Estimates, from a fitted model

# ML-estimated rigidity modulus [GPa]; ML-estimated bulk modulus [GPa]; ML-estimated volume per atom [Å^3]; ML-estimated Debye θ [K]; ML-estimated coefficient of thermal conductivity [W/(cm K)]
Ni4Rh4.76Sr7.24 (Im-3, #204) = 18.8 48 25.5 200 0.114
Fe2Nd2SrO7 = 74 160 12.74 450 0.0371
Cu2Cr = 55 130 12.49 370 0.325
Sm2BaAl2O7 = 99 160 12.22 530 0.0316
Sm2Al2BaSe7 = 24.0 44 26.6 230 0.0059
Mo0.8Ti0.2Ge2 = 112 160 15.53 480 0.063
ZnHf0.01Ti0.99Ni2As2 (F-43m) = 54 120 14.78 340 0.0255
Cu2InFe = 34.7 110 14.02 250 0.316
AgTi2Si (P63/mmc, #194) = 63 120 16.00 380 0.166
Ni2SnO4 = 74 190 10.77 490 0.111
Ag3Zn2F7 = 20.1 75 13.03 260 0.0141
ErGd2Na3Br6Cl6 = 9.6 24 28.4 180 0.0082
Si0.6P0.4 = 46.4 59 18.96 500 0.156
Ag0.83Ge0.17 = 25.7 90 16.95 210 0.466
PbI4 (P21/c) = 5.5 11 43.9 97 0.00451
NbC2 (P6222, #180) = 206 290 9.76 820 0.429
MnSiPt2 = 52 200 14.42 250 0.162
SmRbF4 (Pnma, #62) = 21.6 46 16.55 270 0.0187
Ba2SiTe4 = 11.5 24 36.8 140 0.0069
Rb2SeO3 = 11.1 23 21.0 200 0.0101
VZrHoO6 = 59 140 12.51 440 0.0346
Ge0.97Au0.03 (I4/mmm) = 37.1 67 20.9 310 0.214
Lu3Mn3NbO10 = 67 150 12.35 400 0.0221
Yb0.6Tb0.4 = 12.2 20 38.6 120 0.0208